{"compound": "a-In0.6Ga0.4O2 on WSe2 monolayer", "method": "ML-r²SCAN with hybrid band edges", "remark": "a learned potential made the glass; this method failed a lab check", "electron barrier [eV]": -1.52}